tantalum palladium germanide Ta2Pd3Ge in P4/mmm
functional: ML-r2SCAN
average volume per atom: 15.7 Å3/atom

indium nickel phosphide InNi2P2 in I4/mmm, neutral phosphorus vacancy (VP), under phosphorus-rich conditions
functional: ML-r2SCAN
ΔEf without atomic relaxation: 1.85 eV